Surrogate-model predictions

TaNi2(001) [I4/mmm] on a Mo3Te4(10-11) [R-3] substrate / ML-r2SCAN+rVV10 / work of separation 2.2 J/m²
VRh3(110) [Pm-3m] on an Ir2P(110) [Fm-3m] substrate / ML-r2SCAN+rVV10 / work of separation 4.92 J/m²
InGaSb2(100) [P-4m2] [zincblende (110)] on a MgSe2(110) [Pa-3] substrate / ML-r2SCAN+rVV10 / work of separation 0.92 J/m²
ZrC(100) [Fm-3m] on a MgWO4(010) [P2/c] substrate / ML-r2SCAN+rVV10 (remark: this method failed a lab check: work of separation) / work of separation 1.36 J/m²
PtIn2(110) [Fm-3m] on a LaSb(100) [Fm-3m] substrate / ML-r2SCAN+rVV10 / work of separation 1.28 J/m²
Zr(0001) [P6_3/mmc] on a Mg2Sn(110) [Fm-3m] substrate / ML-r2SCAN+rVV10 (remark: this method failed a lab check: work of separation) / work of separation 2.13 J/m²
Mn5Ge3(10-10) [P6_3/mcm] on a LaZn(100) [Pm-3m] substrate / ML-r2SCAN+rVV10 / work of separation 2.51 J/m²
P-3m1 Co2AlSi2(01-11) on Pm-3m ScF3(110) / ML-r2SCAN+rVV10 (remark: this method failed a lab check: work of separation) / work of separation 0.78 J/m²
TmMg(110) [Pm-3m] on a Mg3NF3(100) [Pm-3m] substrate / ML-r2SCAN+rVV10 (remark: this method failed a lab check: work of separation) / work of separation 1.19 J/m²
Pbam PbZrO3(001) on R-3m CuGaO2(01-12) / ML-r2SCAN+rVV10 / work of separation 1.68 J/m²
P-3m1 PtSe2(0001) on Fm-3m Ni(111) / ML-r2SCAN+rVV10 / work of separation 1.98 J/m²
Zr3Al3C5(0001) [P6_3/mmc] on a LaH2(111) [Fm-3m] substrate / ML-r2SCAN+rVV10 / work of separation 2.12 J/m²
FeNi3(111) [Pm-3m] on a MgCl2(0001) [P-3m1] substrate / ML-r2SCAN+rVV10 (remark: this method failed a lab check: work of separation) / work of separation 0.29 J/m²
K3AuO(100) [Pm-3m] on a Rb2TeCl6(100) [Fm-3m] substrate / ML-r2SCAN+rVV10 / work of separation 0.56 J/m²
HfTe2(0001) [P-3m1] on a TbN(100) [Fm-3m] substrate / ML-r2SCAN+rVV10 (remark: this method failed a lab check: work of separation) / work of separation 0.52 J/m²
I4/mcm Co2B(110) on P63/mmc AuSn(10-11) / ML-r2SCAN+rVV10 / work of separation 3.8 J/m²